{"compound": "cadmium in gold at 400 K", "method": "ML-r2SCAN", "free energy of segregation to grain boundaries [eV]": -0.25}
{"compound": "InP6N11", "space_group": "C2/m", "method": "ML-r2SCAN", "mean linear thermal expansion at 300 K [ppm/K]": 3.0}
{"compound": "FeRhSi2 (10-1) surface", "space_group": "P21", "method": "ML-r2SCAN", "work function [eV]": 4.84}
{"compound": "Sc3ZrSn2 (210) surface", "space_group": "P-4m2", "method": "ML-r2SCAN", "surface energy [J/m2]": 1.36}